Machine-learning estimates, not calculations

1. Ga2O3 [C2/m, No. 12], diffusion of the La_Ga-Vac_Ga complex, β-phase, q=-3: ML-predicted HSE06 migration barrier 2.37 eV
2. 2H-MoS2, nitrogen-scandium pair (NS–ScMo): ML-estimated HSE06 (remark: shallow levels aren't counted) transition level ε(2-/3-) measured from the VBM 1.26 eV
3. monoclinic HfO2, nitrogen-cobalt pair (N_O–Co_i): ML-HSE06 binding energy Eb for N_O^2+ + Co_i^2+ ⇌ (N_O–Co_i)^4+ (isolated defects minus complex) -0.21 eV
4. 4H-CSi, aluminum-copper pair (AlSi–CuSi): ML-predicted HSE06 binding energy Eb for EF at midgap (isolated defects minus complex) -0.51 eV
5. alpha-quartz SiO2 [P3221], Sb on Si's site next to interstitial Na: ML-HSE06 (remark: shallow levels aren't counted) transition level ε(+/0) measured from the VBM 3.45 eV
6. wurtzite GaN [P63mc], Sb on Ga's site next to interstitial F: surrogate HSE06 binding energy Eb for Sb_Ga^2+ + F_i^- ⇌ (Sb_Ga–F_i)^+ (isolated defects minus complex) 1.06 eV
7. O2Zr [P21/c, No. 14], interstitial iron (Fe_i) diffusion, monoclinic, q=+1: ML-estimated r2SCAN migration barrier 2.72 eV
8. wurtzite OZn [P63mc, No. 186], silver-calcium pair (AgZn–CaZn): ML-estimated HSE06 binding energy Eb for Ag_Zn^+ + Ca_Zn^0 ⇌ (Ag_Zn–Ca_Zn)^+ (isolated defects minus complex) 0.06 eV